# Neural-network predictions for possibly hypothetical materials (not calculations)

[ML-r²SCAN with HSE06 band edges] NbCr2 on ZnTe(001) (remark: this method failed a lab check): electron Schottky barrier = 1.31 eV
[ML-HSE] Er3GaCu3NiAg3Se10 (Cc) (remark: 4f levels left out): predicted bandgap = 1.15 eV
[ML-r²SCAN+rVV10 with HSE06 band edges] vanadium nitride (100)/hexagonal molybdenum disulfide (0001) interface (remark: this method failed a lab check): electron Schottky barrier = 0.25 eV
[ML-r²SCAN with HSE06 band edges] AuAl2 on AlN(0001) (remark: this method failed a lab check): electron Schottky barrier = 2.50 eV
[ML-r²SCAN] Sr5Zn6 (Cmmm): ωp = 3.64 eV
[ML-r²SCAN] BaIn2 (P63/mmc), (10-12) surface: workfunction = 2.85 eV
[ML-r²SCAN] FeCoGe4 (Cmmm), (110) surface: workfunction = 4.53 eV
[ML-r²SCAN] gold on top of gallium phosphide (110): interfacial energy = 0.74 J m⁻²
[ML-r²SCAN with HSE06's shift] amorphous Ta35B33Si32 oxide (remark: a learned potential made the glass; this method failed a lab check): predicted Eg (Tauc) = 5.18 eV
[an ML model of a dielectric-dependent hybrid + spin-orbit coupling] β-Al0.25In0.25Ga1.5O3/β-Al1.5Ga0.5O3 on β-Ga2O3(001) (remark: this method failed a lab check): valence band offset of β-Al0.25In0.25Ga1.5O3 with respect to β-Al1.5Ga0.5O3 = 0.29 eV
[ML-HSE] La5MgGa3Ir3O19 (C2/c): predicted bandgap = 0.97 eV
[ML-r²SCAN] SrGa(BO3)F2 (P-62c): hole mass = 7.1 m0
[ML-r²SCAN] TaNb2ZnCoW (P-1): modulus of rigidity = 81 GPa
[ML-r²SCAN+rVV10 on a learned potential's paths] barium monosulfide (Fm-3m), S diffusion via vacancies, ion charge: -2, path: the easiest: Em = 1.53 eV
[ML-r²SCAN+rVV10] amorphous Ge24As4Te37Se35 (remark: a learned potential made the glass): formation energy per atom (E_form) = -0.05 eV atom⁻¹
[ML-r²SCAN+rVV10] bilayer ZnGa2S4 (group 186) (remark: this method failed a lab check): ideal work of separation = 0.383 J m⁻²